Machine-learning estimates, not calculations

cubic diindium trioxide, complex formed by Mo at the In position and the H interstitial (Mo(In)–H(i)) by ML-predicted hybrid DFT (HSE06) → pair binding energy (energy cost of separating the pair) for (Mo(In)-H(i)) (q = +3) from Mo(In) (q = +2) + H(i) (q = +1) -0.63 eV
cadmium(II) telluride, complex formed by the Ni interstitial and the Ni interstitial (Ni(i)–Ni(i)) by estimated hybrid DFT (HSE06) → pair binding energy (energy cost of separating the pair) for (Ni(i)-Ni(i)) (q = +1) from Ni(i) (q = 0) + Ni(i) (q = +1) 0.17 eV
diamond cubic Si (space group Fd-3m), Pd on Si's site next to Se on Si's site by estimated hybrid DFT (HSE06) → pair binding energy (energy cost of separating the pair) for neutral pair from neutral constituents 1.53 eV
indium gallium zinc oxide (space group P2/m), complex formed by Mn at the Ga position and Ta at the In position (Mn(Ga)–Ta(In)), ordered alloy by estimated hybrid DFT (HSE06) → pair binding energy (energy cost of separating the pair) for E_F at the CBM 0.16 eV
gallium mononitride, complex formed by Y at the Ga position and the F interstitial (Y(Ga)–F(i)) by ML-hybrid DFT (HSE06) → pair binding energy (energy cost of separating the pair) for (Y(Ga)-F(i)) (q = -1) from Y(Ga) (q = 0) + F(i) (q = -1) 0.76 eV
low quartz (silicon(IV) oxide), complex formed by the F interstitial and the Li interstitial (F(i)–Li(i)) by surrogate hybrid DFT (HSE06) → pair binding energy (energy cost of separating the pair) for (F(i)-Li(i)) (q = +1) from F(i) (q = 0) + Li(i) (q = +1) 0.21 eV
beta-Si3N4 (space group P63/m), Mg on Si's site next to Sn on Si's site by estimated hybrid DFT (HSE06) → pair binding energy (energy cost of separating the pair) for (Mg(Si)-Sn(Si)) (q = 0) from Mg(Si) (q = 0) + Sn(Si) (q = 0) 0.33 eV
2H-tungsten(IV) selenide (space group P63/mmc), complex formed by In at the W position and the Mn interstitial (In(W)–Mn(i)) by estimated hybrid DFT (HSE06) → pair binding energy (energy cost of separating the pair) for (In(W)-Mn(i)) (q = +1) from In(W) (q = -1) + Mn(i) (q = +2) 1.94 eV
zinc monoxide, complex formed by As at the O position and Y at the Zn position (As(O)–Y(Zn)) by ML-predicted hybrid DFT (HSE06) → pair binding energy (energy cost of separating the pair) for E_F at midgap 0.27 eV
hafnium zirconate (space group Pc), complex formed by Li at the Zr position and Y at the Zr position (Li(Zr)–Y(Zr)), ordered alloy by ML-hybrid DFT (HSE06) → pair binding energy (energy cost of separating the pair) for (Li(Zr)-Y(Zr)) (q = -4) from Li(Zr) (q = -3) + Y(Zr) (q = -1) -0.35 eV
rutile TiO2 (space group P42/mnm), Ag on Ti's site next to Ag on Ti's site by ML-hybrid DFT (HSE06) → pair binding energy (energy cost of separating the pair) for (Ag(Ti)-Ag(Ti)) (q = -4) from Ag(Ti) (q = -3) + Ag(Ti) (q = -1) 0.17 eV
2H-tungsten(IV) sulfide (space group P63/mmc), complex formed by Na at the W position and Se at the S position (Na(W)–Se(S)) by ML-estimated hybrid DFT (HSE06) → pair binding energy (energy cost of separating the pair) for neutral pair from neutral constituents 0.27 eV
monoclinic hafnium(IV) oxide (space group P21/c), complex formed by B at the Hf position and the Co interstitial (B(Hf)–Co(i)) by ML-predicted hybrid DFT (HSE06) → pair binding energy (energy cost of separating the pair) for (B(Hf)-Co(i)) (q = +2) from B(Hf) (q = -1) + Co(i) (q = +3) 2.56 eV
ZrSiO4 (space group I41/amd), Hf on Si's site next to Na on Si's site by ML-estimated hybrid DFT (HSE06) → pair binding energy (energy cost of separating the pair) for (Hf(Si)-Na(Si)) (q = -1) from Hf(Si) (q = 0) + Na(Si) (q = -1) 0.43 eV
2H-moly disulfide (space group P63/mmc), complex formed by Cl at the S position and P at the Mo position (Cl(S)–P(Mo)) by ML-estimated hybrid DFT (HSE06) → pair binding energy (energy cost of separating the pair) for (Cl(S)-P(Mo)) (q = 0) from Cl(S) (q = +1) + P(Mo) (q = -1) 0.92 eV
cubic yttrium sesquioxide (space group Ia-3), complex formed by La at the Y position and the Be interstitial (La(Y)–Be(i)) by ML-hybrid DFT (HSE06) → pair binding energy (energy cost of separating the pair) for E_F at midgap 0.06 eV